# Estimates from a network trained on simulations for materials that may not exist (not first-principles results)

| Formula | Space group | Case | Functional | E_sol relative to the pure solute element [eV] |
|---|---|---|---|---|
| W | Im-3m | dilute Zr solute | ML-r²SCAN | 0.12 |